Approximate values: calculated results with some random noise added.

Next is In-doped Ni at 550 K, where approximate r²SCAN puts the E<sub>seg</sub> at the most stable site at about -1.17 eV.
For S-doped Pd at 700 K, the approximate r²SCAN E<sub>seg</sub> at the most stable site is -1.66 eV.
In this work, the E<sub>seg</sub> at the most stable site for Zn-doped Ir at 900 K at the approximate r²SCAN level is about -0.4 eV.
This section concerns As-doped Mo at 700 K, whose E<sub>seg</sub> at the most stable site in approximate r²SCAN is about -2.15 eV.
Note on Tc in Al at 450 K: E<sub>seg</sub> at the most stable site with approximate r²SCAN is -0.49 eV.
